Machine-learning estimates, not calculations

{"formula": "Pnma BaI2(100) on P4/nmm CaHCl(001)", "xc": "surrogate r2SCAN+rVV10", "interfacial work of separation [J m-2]": 0.21}
{"formula": "tetragonal CuAl2 (101) deposited on orthorhombic Ca2Si (100)", "xc": "surrogate r2SCAN+rVV10", "remark": "this method failed a lab check: work of separation", "interfacial work of separation [J m-2]": 1.29}
{"formula": "hexagonal Ru2B3 (10-12) deposited on hexagonal Sr (10-10)", "xc": "surrogate r2SCAN+rVV10", "interfacial work of separation [J m-2]": 2.69}
{"formula": "hexagonal Ho (10-10) deposited on orthorhombic VB (010)", "xc": "surrogate r2SCAN+rVV10", "interfacial work of separation [J m-2]": 3.9}
{"formula": "orthorhombic TiSi (110) deposited on rhombohedral BaSnF6 (01-12)", "xc": "surrogate r2SCAN+rVV10", "remark": "this method failed a lab check: work of separation", "interfacial work of separation [J m-2]": 0.94}
{"formula": "rhombohedral AgInO2 (01-12) deposited on orthorhombic FeP2 (010)", "xc": "surrogate r2SCAN+rVV10", "interfacial work of separation [J m-2]": 1.59}
{"formula": "P4/mmm NbRu(110) on P42/mnm SnO2(110)", "xc": "surrogate r2SCAN+rVV10", "remark": "this method failed a lab check: work of separation", "interfacial work of separation [J m-2]": 3.11}
{"formula": "cubic ScSb (100) deposited on orthorhombic Sr2Sn (001)", "xc": "surrogate r2SCAN+rVV10", "remark": "this method failed a lab check: work of separation", "interfacial work of separation [J m-2]": 0.87}